single-layer h-BN/cobalt(10-10); ML-r²SCAN+rVV10; energy per unit area to separate the interface into unrelaxed slabs: 0.53 J m-2
NaCaBiCl₆ in P2₁, (001) surface plane; ML-DFT (r2SCAN); surface energy σ: 0.13 J m-2
amorphous Ge₁₈Te₇₇Se₅; ML-r²SCAN+D3 (remark: a learned potential made the glass); formation energy: 0.07 eV per atom
TiGe₇Si₁₆S₄₈ in C2, (10-1) surface plane; ML-DFT (r2SCAN); surface energy σ: 0.31 J m-2
Ca5Zr4Al2In2As3 in I4/mmm, (314) surface; ML-DFT (r2SCAN); surface energy σ: 1.02 J m-2
calcium orthostannate (010) (Pbam) with a silver indium sulfide (110) (I-42d) overlayer; ML-r²SCAN+rVV10 (remark: this method failed a lab check); interface separation energy: 1.30 J m-2
LaScₓIn₁₋ₓO₃ (x = 0.75)/lead metastannate (substrate: K₀.₅Ag₀.₅SbO₃(001)); an ML model of a dielectric-dependent hybrid + spin-orbit coupling (remark: this method failed a lab check); VBO (LaSc₀.₇₅In₀.₂₅O₃ relative to PbSnO₃): -0.50 eV
C₅H₅BF₃NO in P-1; ML-hybrid DFT (HSE06); predicted electronic band gap: 4.21 eV